Estimates from a network trained on simulations for materials that may not exist (not calculations)

According to ML-r²SCAN, orthorhombic LaCuSn₂ (Cmcm) has an absorption cross section per unit volume of a small sphere in water from 400 to 700 nm of 15.2 μm²/μm³. At the ML-r²SCAN level, BaLa2Si6 (P6/mmm) shows an absorption cross section per unit volume of a small sphere in water from 400 to 700 nm of 22.3 μm²/μm³. According to ML-r²SCAN, LaPdCd2 (Cmcm) has an absorption cross section per unit volume of a small sphere in water from 400 to 700 nm of 16.9 μm²/μm³. At the ML-r²SCAN level, rhombohedral Sc₄IrCu₂Al (R3̄m) shows an absorption cross section per unit volume of a small sphere in water from 400 to 700 nm of 18.7 μm²/μm³. According to ML-r2SCAN+rVV10, monoclinic Ag₅Cd₂Te₄ (C2/m) has an absorption cross section per unit volume of a small sphere in water from 400 to 700 nm of 7.76 μm²/μm³. According to ML-r²SCAN, monoclinic LaV₂Al₂₀ (Pm) has an absorption cross section per unit volume of a small sphere in water from 400 to 700 nm of 8.62 μm²/μm³. According to ML-r²SCAN, monoclinic Pd₂CoAg₆ (C2/m) has an absorption cross section per unit volume of a small sphere in water from 400 to 700 nm of 22.6 μm²/μm³. At the ML-r²SCAN level, Cr3Rh3Ir2 (Immm) shows an absorption cross section per unit volume of a small sphere in water from 400 to 700 nm of 8.62 μm²/μm³. At the ML-r²SCAN level, BeGa3Ag12 (I41/acd) shows an absorption cross section per unit volume of a small sphere in water from 400 to 700 nm of 21.4 μm²/μm³. According to ML-r²SCAN, trigonal Mg₆RhAu₂ (P3̄m1) has an absorption cross section per unit volume of a small sphere in water from 400 to 700 nm of 16.1 μm²/μm³. At the ML-r²SCAN level, LaMg2Zn2GaCuPt (Pm) shows an absorption cross section per unit volume of a small sphere in water from 400 to 700 nm of 17.4 μm²/μm³. At the ML-r²SCAN level, tetragonal LaCa₃Mo₄ (P4/mmm) shows an absorption cross section per unit volume of a small sphere in water from 400 to 700 nm of 15.5 μm²/μm³. According to ML-r²SCAN, Ca2IrGa7 (P-4m2) has an absorption cross section per unit volume of a small sphere in water from 400 to 700 nm of 12.4 μm²/μm³. According to ML-r²SCAN, orthorhombic Sc₆Rh₅Zn (Immm) has an absorption cross section per unit volume of a small sphere in water from 400 to 700 nm of 22.7 μm²/μm³. According to ML-r2SCAN+rVV10, monoclinic V₄TiS₅ (C2/m) has an absorption cross section per unit volume of a small sphere in water from 400 to 700 nm of 15.9 μm²/μm³. According to ML-r²SCAN, cubic Zr₃Sc₂₀TaPd₃ (F4̄3m) has an absorption cross section per unit volume of a small sphere in water from 400 to 700 nm of 17.3 μm²/μm³. According to ML-r²SCAN, Ti2MoIr (Fm-3m) has an absorption cross section per unit volume of a small sphere in water from 400 to 700 nm of 8.36 μm²/μm³. According to ML-r²SCAN, tetragonal Ac₂AuIn₇ (P4mm) has an absorption cross section per unit volume of a small sphere in water from 400 to 700 nm of 12.1 μm²/μm³. According to ML-r²SCAN, monoclinic Ca₄Cu₃Ag₉P₈ (C2/m) has an absorption cross section per unit volume of a small sphere in water from 400 to 700 nm of 10.8 μm²/μm³. According to ML-r²SCAN, InTi4N2S (P-6m2) has an absorption cross section per unit volume of a small sphere in water from 400 to 700 nm of 16.6 μm²/μm³. According to ML-r²SCAN, Pt4AuZn5 (P4/mmm) has an absorption cross section per unit volume of a small sphere in water from 400 to 700 nm of 22.0 μm²/μm³. According to ML-r²SCAN, orthorhombic Be₃Nb₃Zn₃Pt₆Au₄ (Cmcm) has an absorption cross section per unit volume of a small sphere in water from 400 to 700 nm of 14.0 μm²/μm³. According to ML-r²SCAN, rhombohedral Sc₃Ru₄Ge₂Si₂ (R3) has an absorption cross section per unit volume of a small sphere in water from 400 to 700 nm of 10.3 μm²/μm³. At the ML-r²SCAN level, tetragonal Nb₂TaSc (P4/mmm) shows an absorption cross section per unit volume of a small sphere in water from 400 to 700 nm of 16.1 μm²/μm³.